Values estimated by a neural network for possibly hypothetical materials

Calculations on crystalline Ti3YN4 on amorphous Al2O3 with ML-r²SCAN (remark: a learned potential made the glass; this method failed a lab check) yield an effective work function of 3.2 eV.
With ML-HSE06, we obtain for K3AcBi2S6 (C2/m) a predicted E<sub>g</sub> of 3.1 eV.
With ML-HSE06, we obtain for tetragonal KCeTiS<sub>4</sub> (P4/nmm, No. 129) a predicted E<sub>g</sub> of 1.4 eV.
Calculations on trigonal TiTe<sub>2</sub> (0001)/InSe (0001) [P6<sub>3</sub>/mmc] with ML-r2SCAN+rVV10 with HSE06 band edges (remark: this method failed a lab check) yield an electron injection barrier of 0.4 eV.
Calculations on the C<sub>O</sub> defect in rhombohedral KRhO<sub>2</sub> (R-3m, No. 166) with ML-HSE06 (remark: further charges may be stable) yield an E(0/-) - E<sub>VBM</sub> of 1.8 eV.
Calculations on orthorhombic Cs<sub>2</sub>ZnAlF<sub>7</sub> (Imma, No. 74) with ML-r²SCAN yield an ε<sub>elec</sub> from r2SCAN of 2.2.
With ML-HSE06 + SOC, we obtain for the Zn<sub>x</sub>Cd<sub>1−x</sub>S (x = 0.5)/In<sub>x</sub>Ga<sub>1−x</sub>P (x = 0.3125) heterojunction, pseudomorphic on GaAs<sub>0.5</sub>P<sub>0.5</sub>(001) (remark: this method failed a lab check) a band offset CBM(In<sub>0.3125</sub>Ga<sub>0.6875</sub>P) − CBM(Zn<sub>0.5</sub>Cd<sub>0.5</sub>S) of 0.6 eV.
With an ML model of a dielectric-dependent hybrid + SOC, we obtain for the PbZr<sub>x</sub>Ge<sub>1−x</sub>O<sub>3</sub> (x = 0.5)/KTaO<sub>3</sub> heterojunction, pseudomorphic on SrTiO<sub>3</sub>(001) (remark: this method failed a lab check) a band offset CBM(KTaO<sub>3</sub>) − CBM(PbZr<sub>0.5</sub>Ge<sub>0.5</sub>O<sub>3</sub>) of -0.4 eV.
With ML-DD-RSH-CAM, we obtain for the H<sub>i</sub> defect in monoclinic AlAsO<sub>3</sub> (P2<sub>1</sub>/c, No. 14) (remark: further charges may be stable) an E(0/-) - E<sub>VBM</sub> of 4.8 eV.
With ML-r²SCAN, we obtain for WIr on GaAs(110) a γ<sub>int</sub> of 1.3 J m⁻².
Calculations on trigonal SrMnCrO<sub>6</sub> (P312, No. 149) with ML-r2SCAN+U yield a hole effective mass of 5 m_e.
With ML-r2SCAN on a learned potential's paths, we obtain for Ni diffusing interstitially in cubic FeNi<sub>3</sub> (Pm-3m, No. 221) (path: the easiest) an activation energy for migration of 0.3 eV.
Calculations on Re(0001) on V2O5(001) (shcherbinaite structure) with ML-r2SCAN+rVV10 with HSE06 band edges yield an electron injection barrier of 0.5 eV.
Calculations on a (0001)-oriented surface of trigonal Pd<sub>2</sub>Zn (P-3, No. 147) with ML-r²SCAN yield a surface energy γ of 1.4 J m⁻².
Calculations on Ga diffusion via vacancies in hexagonal GaSi<sub>4</sub>As (P6<sub>3</sub>mc, No. 186) (ion charge: 3, path: the easiest) with ML-HSE06 on a learned potential's paths yield an activation energy for migration of 1.5 eV.
With ML-r²SCAN, we obtain for a dilute solid solution of copper in body-centered cubic Nb an enthalpy of dissolution of the solute from its elemental form of 0.5 eV.
Calculations on amorphous Ta–Mo–Ni (55 at.% Ta, 29 at.% Mo and 16 at.% Ni) with ML-r²SCAN (remark: a learned potential made the glass) yield a ρ of 13.9 g/cm3.
With ML-r2SCAN with hybrid band edges, we obtain for amorphous Si0.6Hf0.4O2 on monolayer MoTe2 (remark: a learned potential made the glass; this method failed a lab check) a ΔE<sub>c</sub> (Si<sub>0.6</sub>Hf<sub>0.4</sub>O<sub>2</sub> relative to MoTe<sub>2</sub>) of 2.0 eV.
Calculations on amorphous germanium yttrium oxide (Y/(Ge+Y) = 0.12) with ML-r2SCAN+rVV10 (remark: a learned potential made the glass) yield a ρ of 4.1 g/cm3.
Calculations on the V/SiO<sub>2</sub> interface with ML-r²SCAN (remark: a learned potential made the glass; this method failed a lab check) yield an effective work function of 3.9 eV.
Calculations on amorphous germanium yttrium oxide (Y/(Ge+Y) = 0.23) with ML-HSE06 (remark: a learned potential made the glass) yield a predicted bandgap with tail states of 4.7 eV.
With ML-r2SCAN+rVV10, we obtain for hexagonal K<sub>2</sub>Sc<sub>3</sub>Pd<sub>9</sub>As<sub>7</sub> (P-6, No. 174) a bulk elastic modulus of 106 GPa.
Calculations on amorphous Ta42B30W28 oxynitride with 19% N with ML-r2SCAN with HSE06's shift (remark: a learned potential made the glass; this method failed a lab check) yield a predicted E<sub>g</sub> (Tauc) of 3.6 eV.
With an ML model of a dielectric-dependent hybrid + SOC, we obtain for the Ba<sub>x</sub>Pb<sub>1−x</sub>TiO<sub>3</sub> (x = 0.5)/Ba<sub>x</sub>Ca<sub>1−x</sub>TiO<sub>3</sub> (x = 0.5) heterojunction, pseudomorphic on SrSnO<sub>3</sub>(001) (remark: this method failed a lab check) a band offset VBM(Ba<sub>0.5</sub>Pb<sub>0.5</sub>TiO<sub>3</sub>) − VBM(Ba<sub>0.5</sub>Ca<sub>0.5</sub>TiO<sub>3</sub>) of 0.6 eV.